Estimated by a model fitted to DFT

Crystal & Functional & Remark & Result \\
\hline
cubic LaPb3(100) grown on rock-salt TbN(100) & estimated r2SCAN+rVV10 & this method failed a lab check: work of separation & work of separation per unit area 1.42 J m-2 \\
CuZn(110) on ZrO2(110) (polar orthorhombic hafnia structure) & estimated r2SCAN+rVV10 & this method failed a lab check: a work of adhesion's change between two substrates & interface separation energy 1.27 J m-2 \\
cubic NdB6(111) grown on TaN(11-20) [P-6m2] & estimated r2SCAN+rVV10 & - & work of separation per unit area 3.11 J m-2 \\
CuAu(101) in contact with Ti2N(110) & estimated r2SCAN+rVV10 & this method has passed no lab check, and failed one on pairs that react & interface separation energy 3.1 J m-2 \\
hexagonal CuS(0001) grown on trigonal Sc2C(01-11) & estimated r2SCAN+rVV10 & - & work of separation per unit area 3.44 J m-2 \\
P-3m1 CaZn2As2(10-11) on P63mc PbI2(0001) [4H polytype] & estimated r2SCAN+rVV10 & - & work of separation per unit area 0.24 J m-2 \\
cubic BAs(110) grown on orthorhombic LaYO3(100) & estimated r2SCAN+rVV10 & - & work of separation per unit area 1.23 J m-2 \\
cubic YZn(111) grown on tetragonal MoO2(101) & estimated r2SCAN+rVV10 & - & work of separation per unit area 2.98 J m-2 \\
TiN(001) in contact with YAlO3(001) & estimated r2SCAN+rVV10 & this method failed a lab check: a work of adhesion's change between two substrates & interface separation energy 1.49 J m-2 \\
delafossite PtCoO2(01-12) grown on rhombohedral SrCN2(01-12) & estimated r2SCAN+rVV10 & this method failed a lab check: work of separation & work of separation per unit area 0.85 J m-2 \\
antiperovskite Ti3InN(111) grown on rhombohedral SnSb2Te4(0001) & estimated r2SCAN+rVV10 & this method failed a lab check: work of separation & work of separation per unit area 1.76 J m-2 \\
V(110) on NbB(111) (CrB structure) & estimated r2SCAN+rVV10 & this method has passed no lab check, and failed one on pairs that react & interface separation energy 5.34 J m-2 \\